Throughout this document, values are a machine-learned model's estimates of what the named functional would produce, not calculations or measurements. Some random noise has been added.

With the ML-predicted r2SCAN functional, the segregation energy (energy change on moving the dopant from inside the semiconductor to its most stable interface site) for one Mo atom in an interstitial position at the buried interface of ZrGe2-covered Ge(001) (remark: an idealized interface) works out to about -2.66 eV.
System: substitutional In at an interface site in the amorphous Nb2O5/Si(001) stack (remark: an idealized interface; a learned potential made the glass); functional: ML-predicted r2SCAN; segregation energy per dopant atom: about -0.4 eV.
The ML-predicted r2SCAN energy of segregation (dopant at the optimal interface site minus dopant in the semiconductor) for the Pt interstitial at the junction of amorphous Tb2O3 and Si(001) (remark: an idealized interface; a learned potential made the glass) is -1.71 eV.
For a system consisting of one Zn atom in an interstitial position at an interface site in the Au (fcc)/Si(111) stack (remark: an idealized interface), the ML-predicted r2SCAN dopant segregation energy (best interface site relative to the semiconductor interior, negative if the interface is preferred) is -2.5 eV.
Going by ML-predicted r2SCAN, the segregation energy for the Ta5Si3/Si(111) interface with the F_i defect (remark: an idealized interface) should be about -1.09 eV.
As for Os (hcp) on Si(001) with As on the Si sublattice at the interface (remark: an idealized interface), the segregation energy (dopant energy at the best interface site minus that inside the semiconductor) with ML-predicted r2SCAN comes out at -0.9 eV.
The predicted interfacial segregation energy for the Li_i defect at the junction of RhGe (MnP type) and Si(001) (remark: an idealized interface), using ML-predicted r2SCAN, is -1.4 eV.
Evaluating the segregation energy per atom (most stable interface position minus a position inside the semiconductor) for the amorphous Zr0.7La0.3O1.85/Si(001) interface with the Ti_i defect (remark: an idealized interface; a learned potential made the glass) with ML-predicted r2SCAN gives -1.72 eV.
For a system consisting of Zr (hcp) on Ge(111) with the Al_Ge substitutional defect at the interface (remark: an idealized interface), the ML-predicted r2SCAN best-site segregation energy is -0.8 eV.
Evaluating the dopant segregation energy (best interface site relative to the semiconductor interior, negative if the interface is preferred) for one Be atom in place of a host Si atom at the buried interface of PtGe2-covered Si(001) (remark: an idealized interface) with ML-predicted r2SCAN gives -2.0 eV.
For a system consisting of a single B atom replacing Si at the CoSi/Si(111) interface (remark: an idealized interface), the ML-predicted r2SCAN interfacial segregation energy is about -0.7 eV.
